Estimated by a model fitted to DFT

With surrogate r2SCAN+rVV10, we obtain for BiOCl (001) deposited on CaI₂ (0001) a work of separation of 0.19 J/m².
With surrogate r2SCAN+rVV10, we obtain for Fm-3m VN(100) on I-42d MgGeAs2(100) (remark: this method failed a lab check: work of separation) a work of separation of 1.26 J/m².
Calculations on Pt₅Se₄ (001) deposited on HfH₂ (112) with surrogate r2SCAN+rVV10 yield a work of separation of 2.16 J/m².
With surrogate r2SCAN+rVV10, we obtain for hexagonal La (0001) deposited on Hf₃Al₃C₅ (0001) a work of separation of 2.31 J/m².